Predictions of a model fitted to DFT for known or invented materials (not simulated directly):

Within ML-r2SCAN, orthorhombic GaTi2Rh (Cmcm, orthorhombic) is found to have a plasmonic quality −ε1/ε2 at 633 nm of 0.04.
Within ML-r2SCAN, ScNi2CuGa4 (R-3m) is found to have a plasmonic quality −ε1/ε2 at 633 nm of 0.10.
Within ML-r2SCAN, orthorhombic Ge2RhIr (Pmma, orthorhombic) is found to have a plasmonic quality −ε1/ε2 at 633 nm of 0.02.
tetragonal Ir3VSi2 (P4/mmm, tetragonal) was studied in ML-r2SCAN, where its plasmonic quality −ε1/ε2 at 633 nm equals 0.00.